Values estimated by a neural network for materials that may not exist (not calculations):

* Rh5MgB2 in Immm, (121) surface: ML-RPBE RPBE-calculated sulfur adsorption energy ΔE_S* -1.82 eV
* Sc5ZnIn3SiN10 in P-1: ML-r²SCAN electronic part of the relative permittivity at the r²SCAN level 7.45